Estimates from a network trained on simulations.

With ML-DFT (r2SCAN), we obtain for Sr2In2Ga3 (space group C2/m, no. 12) an unscreened Drude plasma frequency ħω_p of 4.1 eV.